Estimates for ideal, clean interfaces

formula, functional, remark, W_sep [J m-2]
I4/m Ti4O5(001) on Pm-3m AuZn(110), ML-r²SCAN+rVV10, -, 2.11
cubic HfRu (110)/rock-salt sodium iodide (110) junction, ML-r²SCAN+rVV10, this method failed a lab check: work of separation, 0.83
hexagonal SrPd5 (0001)/trigonal Hf2N2S (0001) junction, ML-r²SCAN+rVV10, this method failed a lab check: work of separation, 2.21
F-43m NbRuSb(100) on F-43m BeS(110), ML-r²SCAN+rVV10, -, 0.83